Surrogate-model predictions

| formula | space group | case | theory | result |
|---|---|---|---|---|
| 4H-SiC | P63mc | In on Si's site next to N on Si's site | ML-predicted DFT-HSE06 | binding energy of the complex (energy cost of separating the pair) for Fermi energy at mid-gap 0.96 eV |
| C | Fd-3m | Ga on C's site next to interstitial C | surrogate DFT-HSE06 | binding energy of the complex (energy cost of separating the pair) for (Ga<sub>C</sub>-C<sub>i</sub>)[+3] formed from Ga<sub>C</sub>[+1] + C<sub>i</sub>[+1] + h⁺ 4.37 eV |
| ordered Hf<sub>0.5</sub>Zr<sub>0.5</sub>O<sub>2</sub> | Pc, monoclinic | indium-copper pair (In<sub>Zr</sub>–Cu<sub>Zr</sub>), ordered mixed crystal | ML-estimated DFT-HSE06 | binding energy of the complex (energy cost of separating the pair) for (Cu<sub>Zr</sub>-In<sub>Zr</sub>)[-3] formed from Cu<sub>Zr</sub>[-2] + In<sub>Zr</sub>[-1] -0.06 eV |
| monoclinic ZrO2 | P21/c | B on Zr's site next to interstitial K | ML-DFT-HSE06 | binding energy of the complex (energy cost of separating the pair) for (B<sub>Zr</sub>-K<sub>i</sub>)[-2] formed from B<sub>Zr</sub>[-2] + K<sub>i</sub>[0] 1.77 eV |
| monoclinic hafnium oxide | - | nitrogen-cobalt pair (N<sub>i</sub>–Co<sub>i</sub>) | ML-DFT-HSE06 | binding energy of the complex (energy cost of separating the pair) for neutral defects 2.46 eV |
| alpha-alumina | - | zirconium-beryllium pair (Zr<sub>Al</sub>–Be<sub>Al</sub>) | ML-predicted DFT-HSE06 | binding energy of the complex (energy cost of separating the pair) for (Be<sub>Al</sub>-Zr<sub>Al</sub>)[-2] formed from Be<sub>Al</sub>[-1] + Zr<sub>Al</sub>[-1] -0.04 eV |
| hexagonal lanthanum oxide | P-3m1, trigonal | vacancy-boron pair (V<sub>La</sub>–B<sub>La</sub>) | ML-predicted DFT-HSE06 | binding energy of the complex (energy cost of separating the pair) for (B<sub>La</sub>-V<sub>La</sub>)[0] formed from B<sub>La</sub>[0] + V<sub>La</sub>[0] 0.68 eV |